Estimates from a network trained on simulations for possibly hypothetical materials (not calculations).

| Formula | Symmetry | Case | Method | Result |
|---|---|---|---|---|
| orthorhombic Au3AgAl2 | Cmcm | - | ML-r2SCAN+rVV10 | ΔEf -0.29 eV atom⁻¹ |
| C6H6NO6P | P21 | - | ML-r2SCAN+rVV10 | effective mass of electrons 6.5 m_0 |
| La2Ru3Ag | R-3m | (0001) surface | ML-RPBE | adsorption energy of CO calculated with the RPBE functional -2.40 eV |
| CoSi2(110)–ML GeS interface | - | - | ML-r2SCAN+rVV10 | unrelaxed interfacial cleavage energy 1.81 J m⁻² |